Predictions of a model fitted to DFT for real and hypothetical materials.

- amorphous HfAlZrOx (Hf:Al:Zr = 82:12:6): ML-r2SCAN+rVV10 (remark: a learned potential made the glass) ΔE_form -3.68 eV per atom
- amorphous Zr58W42 oxide: ML-r2SCAN meta-GGA (remark: a learned potential made the glass) static dielectric constant 16.0
- ZrV2O7 (zirconium pyrovanadate) [R-3], (01-12) face: ML-r2SCAN meta-GGA γ_surf 0.57 J/m2
- CoIn2GeO6 [P4/mbm]: ML-r2SCAN+U and HSE06 total (electronic + ionic) dielectric constant 13.3
- SrTlAs2Ru3S2 [I4/mmm], (103) surface: ML-r2SCAN meta-GGA ΔE_S* (r2SCAN) -1.57 eV
- amorphous Hf0.7In0.3O1.85 on InP: ML-r2SCAN with hybrid band edges (remark: a learned potential made the glass; this method failed a lab check) CBO (Hf0.7In0.3O1.85 minus InP) 1.44 eV
- Si0.34375Ge0.5625Sn0.09375/Si1−xGex (x = 0.34375) interface on Si0.5Ge0.5(110): ML-HSE06 with spin–orbit coupling (remark: this method failed a lab check) valence-band offset (Si0.34375Ge0.5625Sn0.09375 minus Si0.65625Ge0.34375) 0.51 eV
- Co6Ni5Ir [Cmmm], (221) surface: ML-r2SCAN meta-GGA electron work function 5.03 eV
- TiCr6GeO12 [I23]: ML-r2SCAN+U formation energy from the elements -2.36 eV per atom
- Sr2TiSiN4 [Pmn21]: ML-r2SCAN meta-GGA total (electronic + ionic) dielectric constant 14.3
- ScVSi [I4/mmm]: ML-r2SCAN+rVV10 K0 105 GPa
- amorphous SiO2/HfO2 gate stack with 50% Be–50% Pm oxide dipole layer: ML-r2SCAN meta-GGA (remark: a learned potential made the glass; this method failed a lab check; the HfO2 is largely crystalline) threshold-voltage change (ΔVTH) -0.291 V